Surrogate-model predictions for materials that may not exist (not simulated directly).

Formula	Functional	Remark	Separation work [J/m²]
Ta(110) in contact with Ti-terminated Ti₅Si₃(0001) (Mn5Si3 structure)	ML-r2SCAN+rVV10	this method failed a lab check	3.9